## magnesium ruthenium oxide (Mg5Ru7O22) (space group Pmmm), (010) face
ML-RPBE results
CH3 adsorption energy (RPBE): -0.02 eV

## (11-1)-oriented intermetallic La2Pt2Ni surface (space group C2/c)
ML-BEEF-vdW, on RPBE's structures results
ΔE_ads of H* (DFT, BEEF-vdW): -0.51 eV

## cesium yttrium magnesium telluride (CsYMgTe3) (space group Cmcm), (010) face
an ML model of the study of adsorption in HSE06+D4 (starting from r2SCAN+rVV10's structures) results
hydrogen adsorption energy E_ads at the HSE06-D4 level: 1.77 eV

## (101)-oriented intermetallic LiPaPd6 surface (space group P4/mmm)
ML-r2SCAN results
r2SCAN-calculated sulfur adsorption energy ΔE_S: -2.15 eV

## (112)-oriented intermetallic Ni9Ga2Al surface (space group P4/mmm)
ML-r2SCAN results
ΔE_HCOO* (r2SCAN): -1.88 eV

## NiIr7 (space group Pmma), (001) surface
an ML model of the study of adsorption in HSE06 (starting from r2SCAN's structures) results
COOH adsorption energy (HSE06): -1.26 eV

## manganese cadmium selenide (MnCdSe2) (space group P3m1), (11-20) face
an ML model of the study of adsorption in HSE06+D4 (starting from r2SCAN+rVV10's structures) results
adsorption energy E_ads of CO calculated using HSE06 with the D4 dispersion correction: -0.44 eV

## (110)-oriented intermetallic Sc4Pt3Ru surface (space group P4/mmm)
ML-r2SCAN results
r2SCAN-calculated hydrogen adsorption energy ΔE_H: -1.00 eV

## (011)-oriented SnZrCs2P6S19 surface (space group P1)
ML-RPBE results
DFT (RPBE) adsorption energy for Cl*: 0.26 eV

## (112)-oriented intermetallic ThTcTiNi2 surface (space group Cmcm)
ML-RPBE results
DFT (RPBE) adsorption energy for H*: -0.75 eV

## (110)-oriented intermetallic YV2Al4 surface (space group I4/mmm)
ML-RPBE results
DFT (RPBE) adsorption energy for O*: -1.86 eV

## (100)-oriented BaTi3Ni2TeAu2 surface (space group P2_13)
ML-RPBE results
DFT (RPBE) adsorption energy for O*: -2.09 eV